Estimates for ideal, clean interfaces

estimated r2SCAN+rVV10 gives a tetragonal MnIr (101)/H-phase Ti<sub>2</sub>AlN (0001) stack a work of separation of 4.93 J m-2.
estimated r2SCAN+rVV10 gives a L12 TmIn<sub>3</sub> (100)/hexagonal NbSe<sub>2</sub> (0001) stack a work of separation of 1.46 J m-2.
estimated r2SCAN+rVV10 gives Fm-3m BaO(100) on P-31m SrSb2O6(10-12) a work of separation of 1.15 J m-2.
estimated r2SCAN+rVV10 gives a cubic SiC<sub>2</sub>N<sub>4</sub> (100)/orthorhombic SrSi<sub>6</sub>N<sub>8</sub> (100) stack a work of separation of 1.75 J m-2.
estimated r2SCAN+rVV10 predicts that a pyrite-type PdSb<sub>2</sub> (111)/D03 LaMg<sub>3</sub> (111) stack has a work of separation of 3 J m-2.
estimated r2SCAN+rVV10 predicts that a tetragonal Ti<sub>5</sub>Se<sub>4</sub> (110)/tetragonal GeO<sub>2</sub> (101) stack (remark: this method failed a lab check: work of separation) has a work of separation of 1.61 J m-2.
estimated r2SCAN+rVV10 gives P63mc ZnO(11-20) on Cmc21 Bi2GeO5(100) a work of separation of 2.07 J m-2.
estimated r2SCAN+rVV10 gives Mg (0001) on a MnP-type NiGe (111) substrate (remark: this method has passed no lab check, and failed one on pairs that react) a work of separation of 1.77 J m-2.
estimated r2SCAN+rVV10 gives a rhombohedral ZnGeO<sub>3</sub> (0001)/zinc-blende BN (111)B stack a work of separation of 2.44 J m-2.
estimated r2SCAN+rVV10 predicts that an orthorhombic Na<sub>2</sub>PtO<sub>2</sub> (011)/M-GdNbO<sub>4</sub> (010) stack has a work of separation of 0.61 J m-2.
estimated r2SCAN+rVV10 predicts that a hexagonal MgB<sub>2</sub> (10-11)/cubic TbNiSb (110) stack (remark: this method failed a lab check: work of separation) has a work of separation of 2.01 J m-2.
estimated r2SCAN+rVV10 predicts that P63/mmc Sr(10-11) on Pna21 BiInO3(100) (remark: this method failed a lab check: work of separation) has a work of separation of 2.23 J m-2.